Properties predicted by machine learning for known or invented materials

We ran ML-HSE on the YZnO3 (111) surface (space group Pbcm) (from the bulk band edges) and found that its ionization potential is 6.4 eV.
When the (100) surface of Na2HgGeTe4 (space group I-42m) (from the bulk band edges) is calculated with ML-HSE, the ionization potential is 5.6 eV.
When the Na2TiS3 (112) surface (space group C2/m) (from the bulk band edges) is calculated with ML-HSE, the ionization potential is 5.7 eV.
We ran ML-r²SCAN on the LiTaO3 (10-14) surface (space group R-3) (from the bulk band edges) and found that its ionization potential is 8.1 eV.
When the Mg6NpTl4Te3Se7 (112) surface (space group P2_1/c) (from the bulk band edges) is calculated with ML-r²SCAN+rVV10, the ionization potential is 5.0 eV.
When the Zn2TeSe (211) surface (space group I-42d) (from the bulk band edges) is calculated with ML-r²SCAN+rVV10, the ionization potential is 5.7 eV.
When the Ra3Al10GeO20 (100) surface (space group C2/m) (from the bulk band edges) is calculated with ML-HSE, the ionization potential is 6.2 eV.
When the (112) surface of Si5Te2Se3S5 (space group I41/a) (from the bulk band edges) is calculated with ML-r²SCAN, the ionization potential is 6.1 eV.
We ran ML-r²SCAN+U on the CaTi(YO3)2 (0001) surface (space group R-3) (from the bulk band edges) and found that its ionization potential is 4.1 eV.
We ran ML-HSE on the BaMo2O6 (010) surface (space group P2_12_12_1) (from the bulk band edges) and found that its ionization potential is 5.1 eV.
When the NpOAt (201) surface (space group P4/nmm) (from the bulk band edges) is calculated with ML-r²SCAN, the ionization potential is 4.1 eV.
When the Ca2CoTeO6 (010) surface (space group P2_1/c) (from the bulk band edges) is calculated with ML-HSE, the ionization potential is 7.1 eV.
We ran ML-r²SCAN on the TiTeO3F2 (010) surface (space group P2_1/m) (from the bulk band edges) and found that its ionization potential is 8.2 eV.
When the Na3PtIn3O8 (20-1) surface (space group C2/m) (from the bulk band edges) is calculated with ML-r²SCAN, the ionization potential is 5.0 eV.
We ran ML-HSE on the AuSCN (11-20) surface (space group R3m) (from the bulk band edges) and found that its ionization potential is 6.3 eV.
We ran ML-r²SCAN on the SrSnS2 (102) surface (space group P2_1/c) (from the bulk band edges) and found that its ionization potential is 4.2 eV.
When the La2O3 (20-1) surface (space group C2/m) (from the bulk band edges) is calculated with ML-HSE, the ionization potential is 6.4 eV.
We ran ML-HSE on the NaLi3Be2Si2Se8 (010) surface (space group P2_1/c) (from the bulk band edges) and found that its ionization potential is 6.2 eV.
When the wurtz-kesterite Li2ZnSnSe4 (010) surface (from the bulk band edges) is calculated with ML-HSE, the ionization potential is 6.5 eV.
When the RbK3Na2Bi2 (10-13) surface (space group P3m1) (from the bulk band edges) is calculated with ML-HSE, the ionization potential is 2.6 eV.
We ran ML-HSE on the NbRhS4 (010) surface (space group Pmn2_1) (from the bulk band edges) and found that its ionization potential is 6.4 eV.
When the Bi2WO7 (22-1) surface (space group Cm) (from the bulk band edges) is calculated with ML-r²SCAN+rVV10, the ionization potential is 7.1 eV.
We ran ML-r²SCAN on the (116) surface of BaAu2O2 (space group I41/amd) (from the bulk band edges) and found that its ionization potential is 4.3 eV.
When the Mg12BeS13 (11-23) surface (space group R3) (from the bulk band edges) is calculated with ML-HSE, the ionization potential is 6.9 eV.